Ge₄₉H₂₆ (P1) / ML-r2SCAN+SOC / r²SCAN energy gap with spin-orbit interaction: 1.02 eV
MgHfWO₆ (P3̄1c) / ML-r2SCAN+SOC / r²SCAN energy gap with spin-orbit interaction: 3.44 eV
ordered ZnSe₀.₂₅S₀.₇₅ (R3m) / ML-r2SCAN+SOC / r²SCAN energy gap with spin-orbit interaction: 2.06 eV
Ba₄PbS₅ (P2₁3) / ML-r2SCAN+SOC / r²SCAN energy gap with spin-orbit interaction: 2.51 eV